Estimated by a model fitted to DFT

crystal & space group & case & functional & result \\
\hline
4H-SiC & P63mc & interstitial C next to a single Li interstitial & ML-predicted HSE06 & binding energy (attraction positive) for C_i(-1) + Li_i(+1) → C_i–Li_i(0) 1.93 eV \\
alpha-quartz SiO2 & P3221 & interstitial H and substitutional Sr on the Si site on neighbouring sites & ML-estimated HSE06 & energy gain upon Sr_Si(+1) + H_i(+1) → Sr_Si–H_i(+2) 1.16 eV \\
monoclinic HfO2 & - & vacancy on the O sublattice and one N atom in place of a host O atom on neighbouring sites & estimated HSE06 & energy gain upon N_O(-1) + v_O(0) → N_O–v_O(-1) 0.08 eV \\
zinc-blende InP & - & nearest-neighbor pair of Hf in place of one In atom and Ba in place of one In atom & surrogate HSE06 & fixed-charge binding energy for Ba_In(0) + Hf_In(+1) → Ba_In–Hf_In(+1) 0.19 eV \\